# Neural-network predictions for possibly hypothetical materials (not calculations)

Mn₂PdOF₇ [P4₁2₁2]; ML-r2SCAN+U; mean phonon frequency: 288 cm-1
LaTa13RuW3 [R3m]; ML-r²SCAN; mean phonon frequency: 133 cm-1
PbSe₂ (lead diselenide) [Pa3̄]; ML-r²SCAN; mean phonon frequency: 94 cm-1
InLaO₂ [R3̄m]; ML-r²SCAN; mean phonon frequency: 216 cm-1
BaIn₂Si₂ [I4₁22]; ML-r²SCAN; mean phonon frequency: 150 cm-1
LiFe₂F₆ [P4₂/mnm]; ML-r2SCAN+rVV10; mean phonon frequency: 278 cm-1
ZnRuO₄ [P2/c]; ML-r²SCAN; mean phonon frequency: 360 cm-1
FeSe (iron selenide) [P6₃/mmc]; ML-r²SCAN; mean phonon frequency: 140 cm-1
Pr2Cu2SiSnSe8 [P-1]; ML-r²SCAN; mean phonon frequency: 147 cm-1
NaInSiO4 [Pnma]; ML-r²SCAN; mean phonon frequency: 417 cm-1
AcVO₃ [Imma]; ML-r2SCAN+U; mean phonon frequency: 313 cm-1
NpAm6O12 [R-3]; ML-r²SCAN; mean phonon frequency: 263 cm-1
BiTe (bismuth monotelluride) [Fm3̄m]; ML-r²SCAN; mean phonon frequency: 72.1 cm-1
Na₆CrF₁₂ [P1̄]; ML-r2SCAN+U; mean phonon frequency: 260 cm-1
SrCo2Ge2 [I4/mmm]; ML-r²SCAN; mean phonon frequency: 172 cm-1
Mg₃SnP₂Se₂ [Cc]; ML-r2SCAN+rVV10; mean phonon frequency: 212 cm-1